Estimates, from a fitted model

The reference value for the ML-estimated shear modulus of Cr₄S₅ is 29.4 gigapascals.

The reference value for the ML-estimated shear modulus of FePPd₆ is 54 gigapascals.

The reference value for the ML-estimated shear modulus of Ta₃AlN (Pm3̄m) is 108 gigapascals.